Machine-learning estimates, not calculations

rutile SnO2, As diffusing interstitially, +1 charge state by surrogate r2SCAN → migration barrier 0.79 eV
α-Al2O3, Ge-on-Al substitution complexed with a S-on-O substitution by ML-predicted HSE06 → association energy (Fermi energy at mid-gap, positive means attraction) 0.55 eV
wurtzite GaN (P63mc), S on N's site next to interstitial Fe by ML-HSE06 (remark: shallow levels aren't counted) → (1+/2+) CTL above the VBM 1.95 eV
wurtzite ZnO, diffusion of the In_Zn-v_Zn complex, -1 charge state by ML-estimated r2SCAN → migration barrier 1.2 eV